Estimates, from a fitted model

For each compound: ML-estimated elastic constant C11 [GPa]; ML-estimated Young's modulus E [GPa]; ML-estimated shear modulus [GPa]
Si3Sb7, 76 59 23.4
V2LiSi20, 180 162 66
MnPF, 150 124 51
Ru4SmSb12, 180 132 53
Ba3MoSe2O9, 100 65 25.1
Sr0.94Cr0.06O2H2, 80 53 21.4
Gd0.25Pr0.75, 53 42.1 16.6
Sr0.12Ba0.88Cl2, 59 34.9 13.7
YbSi2, 150 127 50.0
Ru2Tb2O7, 330 220 84
KSrF3, 90 57 22.8
Na0.1Ag0.9MgF3, 140 90 35.7
CsMgH3, 46 40.0 16.8
Rb0.94Cs0.06, 3.5 2.00 0.79
Ag0.05Tl2.95AsSe3, 29 14.8 5.5
Dy2Zr2O7, 310 232 92
YLi2F5, 110 95 37.2
LiTl3Cl4, 30 18.1 6.8
Ag0.99Au0.01 (space group Fm-3m), 120 84 30.4
CdRbH3, 40 34.5 13.9
Fe4Be3Ge3TeO12 (space group P-43n), 170 121 46.3
TlSc6NdSe11, 100 79 31.7
Fe0.44Ni1.56, 250 223 85
RbCsCl2, 37 21.6 8.5